Machine-learning estimates, not calculations

Within ML-r2SCAN+rVV10, FeNi3 (111) [Pm-3m] on TlAgTe (001) [Pnma] (remark: this method failed a lab check: work of separation) is found to have an interfacial work of separation of 1.75 J m-2. PdSi (011) [Pnma] on CaS (100) [Fm-3m] was studied in ML-r2SCAN+rVV10 (remark: this method failed a lab check: work of separation), where its interfacial work of separation equals 0.73 J m-2. Within ML-r2SCAN+rVV10, Fd-3m C(110) on R-3c Al2O3(01-12) is found to have an interfacial work of separation of 1.15 J m-2. CuGaS2 (101) [I-42d] on Si (110) [Fd-3m] was studied in ML-r2SCAN+rVV10, where its interfacial work of separation equals 1.54 J m-2. TaAs2 (20-1) [C2/m] on TiAl3 (001) [I4/mmm] was studied in ML-r2SCAN+rVV10, where its interfacial work of separation equals 2.9 J m-2. Within ML-r2SCAN+rVV10, LuRh2 (111) [Fd-3m] on LaMg2 (100) [Fd-3m] is found to have an interfacial work of separation of 3.48 J m-2. Within ML-r2SCAN+rVV10, YbHg (111) [Pm-3m] on V (110) [Im-3m] is found to have an interfacial work of separation of 2.48 J m-2. Within ML-r2SCAN+rVV10, WC (11-20) [P-6m2] on Ho (10-10) [P63/mmc] is found to have an interfacial work of separation of 3.69 J m-2. LaCuO3 (01-12) [R-3c] on InS (100) [Pnnm] was studied in ML-r2SCAN+rVV10 (remark: this method failed a lab check: work of separation), where its interfacial work of separation equals 1.25 J m-2. Within ML-r2SCAN+rVV10, NiAl(110) on C(0001) (graphite structure) (remark: this method failed its lab check) is found to have an interfacial work of separation of 0.27 J m-2. Within ML-r2SCAN+rVV10, La(001) on Mo2C(101) (ζ-Fe2N structure) (remark: this method has passed no lab check, and failed one on pairs that react) is found to have an interfacial work of separation of 3.3 J m-2. Within ML-r2SCAN+rVV10, Im-3m Ir3Ge7(110) on Fm-3m Al(100) is found to have an interfacial work of separation of 2.38 J m-2.